1. a-SiO2/a-HfO2 (oxide layer: 75% Eu + 25% Ce): ML-r2SCAN meta-GGA (remark: a learned potential made the glass; this method failed a lab check; the HfO2 is largely crystalline) gate threshold voltage shift -0.43 V
2. a-SiO2/a-HfO2 (oxide layer: 75% Sm + 25% Ti): ML-r2SCAN meta-GGA (remark: a learned potential made the glass; this method failed a lab check; the HfO2 is largely crystalline) gate threshold voltage shift -0.36 V
3. a-SiO2/a-HfO2 (oxide layer: 50% Tm + 50% Dy): ML-r2SCAN meta-GGA (remark: a learned potential made the glass; this method failed a lab check; the HfO2 is largely crystalline) gate threshold voltage shift -0.32 V
4. amorphous SiO2/HfO2 with an oxide layer of 75% Sm and 25% Sc: ML-r2SCAN meta-GGA (remark: a learned potential made the glass; this method failed a lab check; the HfO2 is largely crystalline) gate threshold voltage shift -0.42 V
5. a-SiO2/a-HfO2 (oxide layer: 75% Ga + 25% Gd): ML-r2SCAN meta-GGA (remark: a learned potential made the glass; this method failed a lab check; the HfO2 is largely crystalline) gate threshold voltage shift -0.06 V
6. a-SiO2/a-HfO2 (oxide layer: 75% Sc + 25% Y): ML-r2SCAN meta-GGA (remark: a learned potential made the glass; this method failed a lab check; the HfO2 is largely crystalline) gate threshold voltage shift -0.19 V
7. amorphous SiO2/HfO2 with an oxide layer of 50% Al and 50% Cs: ML-r2SCAN meta-GGA (remark: a learned potential made the glass; this method failed a lab check; the HfO2 is largely crystalline) gate threshold voltage shift -1.06 V
8. a-SiO2/a-HfO2 (oxide layer: 75% Ca + 25% Ba): ML-r2SCAN meta-GGA (remark: a learned potential made the glass; this method failed a lab check; the HfO2 is largely crystalline) gate threshold voltage shift -1.05 V
9. amorphous SiO2/HfO2 with an oxide layer of 75% Cs and 25% Nb: ML-r2SCAN meta-GGA (remark: a learned potential made the glass; this method failed a lab check; the HfO2 is largely crystalline) gate threshold voltage shift -1.73 V
10. a-SiO2/a-HfO2 (oxide layer: 75% C + 25% B): ML-r2SCAN meta-GGA (remark: a learned potential made the glass; this method failed a lab check; the HfO2 is largely crystalline) gate threshold voltage shift -0.52 V
11. amorphous SiO2/HfO2 with an oxide layer of 75% Pm and 25% La: ML-r2SCAN meta-GGA (remark: a learned potential made the glass; this method failed a lab check; the HfO2 is largely crystalline) gate threshold voltage shift -0.58 V
12. a-SiO2/a-HfO2 (oxide layer: 50% Be + 50% Li): ML-r2SCAN meta-GGA (remark: a learned potential made the glass; this method failed a lab check; the HfO2 is largely crystalline) gate threshold voltage shift -0.45 V
13. a-SiO2/a-HfO2 (oxide layer: 50% Gd + 50% Ta): ML-r2SCAN meta-GGA (remark: a learned potential made the glass; this method failed a lab check; the HfO2 is largely crystalline) gate threshold voltage shift -0.21 V
14. a-SiO2/a-HfO2 (oxide layer: 50% In + 50% Th): ML-r2SCAN meta-GGA (remark: a learned potential made the glass; this method failed a lab check; the HfO2 is largely crystalline) gate threshold voltage shift -0.21 V
15. a-SiO2/a-HfO2 (oxide layer: 75% Ho + 25% U): ML-r2SCAN meta-GGA (remark: a learned potential made the glass; this method failed a lab check; the HfO2 is largely crystalline) gate threshold voltage shift -0.23 V
16. amorphous SiO2/HfO2 with an oxide layer of 75% P and 25% Ti: ML-r2SCAN meta-GGA (remark: a learned potential made the glass; this method failed a lab check; the HfO2 is largely crystalline) gate threshold voltage shift -0.42 V
17. amorphous SiO2/HfO2 with an oxide layer of 50% Nb and 50% P: ML-r2SCAN meta-GGA (remark: a learned potential made the glass; this method failed a lab check; the HfO2 is largely crystalline) gate threshold voltage shift -0.38 V
18. a-SiO2/a-HfO2 (oxide layer: 50% Dy + 50% Li): ML-r2SCAN meta-GGA (remark: a learned potential made the glass; this method failed a lab check; the HfO2 is largely crystalline) gate threshold voltage shift -0.68 V
19. amorphous SiO2/HfO2 with an oxide layer of 50% Sn and 50% Ce, at 10.9×10¹⁴ cations/cm²: ML-r2SCAN meta-GGA (remark: a learned potential made the glass; this method failed a lab check; the HfO2 is largely crystalline) gate threshold voltage shift -0.31 V
20. amorphous SiO2/HfO2 with an oxide layer of 75% Ge and 25% Bi: ML-r2SCAN meta-GGA (remark: a learned potential made the glass; this method failed a lab check; the HfO2 is largely crystalline) gate threshold voltage shift -0.36 V
21. a-SiO2/a-HfO2 (oxide layer: 50% Al + 50% Mg): ML-r2SCAN meta-GGA (remark: a learned potential made the glass; this method failed a lab check; the HfO2 is largely crystalline) gate threshold voltage shift -0.13 V
22. amorphous SiO2/HfO2 with an oxide layer of 75% Ta and 25% V: ML-r2SCAN meta-GGA (remark: a learned potential made the glass; this method failed a lab check; the HfO2 is largely crystalline) gate threshold voltage shift -0.29 V
23. amorphous SiO2/HfO2 gate stack with 10.9×10¹⁴ cations/cm² in its 50% Rb–50% Sr oxide dipole layer: ML-r2SCAN meta-GGA (remark: a learned potential made the glass; this method failed a lab check; the HfO2 is largely crystalline) gate threshold voltage shift -1.77 V
24. amorphous SiO2/HfO2 with an oxide layer of 50% Sc and 50% Y: ML-r2SCAN meta-GGA (remark: a learned potential made the glass; this method failed a lab check; the HfO2 is largely crystalline) gate threshold voltage shift -0.26 V
25. a-SiO2/a-HfO2 (oxide layer: 50% Mo + 50% Te): ML-r2SCAN meta-GGA (remark: a learned potential made the glass; this method failed a lab check; the HfO2 is largely crystalline) gate threshold voltage shift -0.65 V
26. a-SiO2/germanium oxide/a-HfO2 heterostructure with an interlayer cation sheet density of 10.9×10¹⁴ cm⁻²: ML-r2SCAN meta-GGA (remark: a learned potential made the glass; this method failed a lab check; the HfO2 is largely crystalline) gate threshold voltage shift -0.06 V
27. a-SiO2/a-HfO2 (oxide layer: 75% Ta + 25% B): ML-r2SCAN meta-GGA (remark: a learned potential made the glass; this method failed a lab check; the HfO2 is largely crystalline) gate threshold voltage shift -0.21 V
28. a-SiO2/a-HfO2 (oxide layer: 75% Mo + 25% Lu): ML-r2SCAN meta-GGA (remark: a learned potential made the glass; this method failed a lab check; the HfO2 is largely crystalline) gate threshold voltage shift -0.17 V
29. amorphous SiO2/HfO2 with an oxide layer of Rb: ML-r2SCAN meta-GGA (remark: a learned potential made the glass; this method failed a lab check; the HfO2 is largely crystalline) gate threshold voltage shift -2.19 V
30. a-SiO2/a-HfO2 (oxide layer: 75% Ce + 25% Eu): ML-r2SCAN meta-GGA (remark: a learned potential made the glass; this method failed a lab check; the HfO2 is largely crystalline) gate threshold voltage shift -0.47 V
31. a-SiO2/a-HfO2 (oxide layer: 75% Te + 25% Ta): ML-r2SCAN meta-GGA (remark: a learned potential made the glass; this method failed a lab check; the HfO2 is largely crystalline) gate threshold voltage shift -0.82 V